ML-r2SCAN+rVV10 predicts that non-crystalline Al0.53Hf0.34Ta0.13O1.8 (remark: a learned potential made the glass) has a Young's modulus of elasticity of 146 GPa.